Machine-learning estimates, not calculations

Q: What does surrogate HSE06 give for the (I_Te + V_Te) complex in zinc-blende cadmium telluride (space group F-43m, No. 216)?
A: The binding energy (positive if they attract) (between neutral defects) is 0.25 eV.

Q: What does ML-estimated r2SCAN give for interstitial vanadium diffusion in ordered crystalline IGZO (space group P2/m, No. 10) (charge state +5)?
A: The migration barrier is 1.6 eV.

Task: estimate the ML-predicted r2SCAN result for interstitial Ti diffusion in β-silicon nitride (space group P6_3/m, No. 176) (charge state +1).
Answer: migration barrier 0.94 eV

Q: What does surrogate HSE06 give for the (As_N + Fe_Al) complex in wurtzite aluminum nitride (space group P6_3mc, No. 186) (remark: shallow levels aren't counted)?
A: The transition level above valence band (+1/0) is 1.86 eV.

Task: estimate the ML-predicted HSE06 result for the (Lu_Y + V_O) complex in C-type yttrium oxide.
Answer: binding energy (positive if they attract) (Lu_Y(0) + v_O(-1) → Lu_Y–v_O(-1)) 0.12 eV

Task: estimate the surrogate HSE06 result for interstitial Si diffusion in diamond-cubic carbon (space group Fd-3m, No. 227) (charge state +4).
Answer: migration barrier 3.01 eV

Task: estimate the surrogate HSE06 result for the (Ga_Zn + Sr_Zn) complex in B4 zinc oxide.
Answer: binding energy (positive if they attract) (Ga_Zn(+1) + Sr_Zn(0) → Ga_Zn–Sr_Zn(+1)) 0.05 eV

Task: estimate the surrogate HSE06 result for the (La_B + P_B) complex in c-boron nitride (remark: shallow levels aren't counted).
Answer: transition level above valence band (0/-2) 5.54 eV

Task: estimate the estimated HSE06 result for C on O's site next to interstitial O in α-Al2O3 (space group R-3c).
Answer: binding energy (positive if they attract) (Fermi level at the conduction band's bottom) -0.45 eV

Q: What does ML-estimated HSE06 give for Br on O's site next to C on O's site in MgO (space group Fm-3m)?
A: The binding energy (positive if they attract) (Fermi level at mid-gap) is 0.73 eV.

Task: estimate the ML-estimated HSE06 result for the (O_C + Fe_i) complex in 4H-silicon carbide (space group P6_3mc, No. 186) (remark: shallow levels aren't counted).
Answer: transition level above valence band (+1/0) 2.16 eV

Q: What does estimated HSE06 give for N on P's site next to Ta on Ga's site in zinc-blende GaP (space group F-43m) (remark: shallow levels aren't counted)?
A: The transition level above valence band (+1/0) is 1.04 eV.

Task: estimate the surrogate HSE06 result for Ba on Hf's site next to a vacancy of Zr in HfZrO4 (space group Pc) (an ordered alloy).
Answer: binding energy (positive if they attract) (Ba_Hf(0) + v_Zr(0) → Ba_Hf–v_Zr(0)) 2.29 eV

Q: What does estimated HSE06 give for the (N_O + C_i) complex in baddeleyite (zirconia) (remark: shallow levels aren't counted)?
A: The transition level above valence band (+1/0) is 3.39 eV.

Q: What does surrogate HSE06 give for the (Cu_Zr + Zn_Si) complex in zirconium silicate (ZrSiO4) (space group I4_1/amd, No. 141) (remark: shallow levels aren't counted)?
A: The transition level above valence band (-2/-3) is 2.19 eV.

Task: estimate the estimated HSE06 result for P on N's site next to Sn on Ga's site in wurtzite GaN (space group P63mc).
Answer: binding energy (positive if they attract) (Fermi level at mid-gap) -0.06 eV

Q: What does estimated HSE06 give for the (Re_La + V_O) complex in hexagonal lanthanum oxide (remark: shallow levels aren't counted)?
A: The transition level below conduction band (0/-1) is 0.95 eV.

Task: estimate the surrogate HSE06 result for the (Si_O + N_i) complex in monoclinic hafnium oxide.
Answer: binding energy (positive if they attract) (Fermi level at the host's own trapped hole's level) -2.42 eV

Q: What does surrogate r2SCAN give for interstitial Pd diffusion in zinc-blende gallium antimonide (space group F-43m, No. 216) (charge state +2)?
A: The migration barrier is 0.6 eV.

Q: What does ML-predicted HSE06 give for the (Si_Ge + Ni_i) complex in diamond-cubic germanium (space group Fd-3m, No. 227)?
A: The binding energy (positive if they attract) (Si_Ge(0) + Ni_i(0) → Si_Ge–Ni_i(0)) is 0.1 eV.

Task: estimate the ML-predicted HSE06 result for Ag on Si's site next to Ge on Si's site in diamond cubic Si (space group Fd-3m).
Answer: binding energy (positive if they attract) (Ag_Si(+1) + Ge_Si(0) → Ag_Si–Ge_Si(+1)) 0.14 eV

Task: estimate the estimated HSE06 result for the (P_Ge + Co_i) complex in zinc-blende SiGe (ordered alloy).
Answer: binding energy (positive if they attract) (P_Ge(+1) + Co_i(0) + e⁻ → P_Ge–Co_i(0)) 0.34 eV

Q: What does estimated HSE06 give for Cd on Ge's site next to La on Ge's site in α-quartz GeO2 (space group P3121)?
A: The binding energy (positive if they attract) (Cd_Ge(0) + La_Ge(+1) → Cd_Ge–La_Ge(+1)) is 2.05 eV.

Task: estimate the surrogate HSE06 result for Nb on Ga's site next to Si on Ga's site in zinc-blende GaAs (space group F-43m).
Answer: binding energy (positive if they attract) (Nb_Ga(0) + Si_Ga(+1) → Nb_Ga–Si_Ga(+1)) 0.09 eV